Output of a DFT surrogate for materials that may not exist (not simulated directly):

Within ML-DFT-HSE06, SrSb$_{2}$B$_{4}$O$_{12}$ (space group Fmm2) is found to have an estimated energy band gap of 5.32 eV.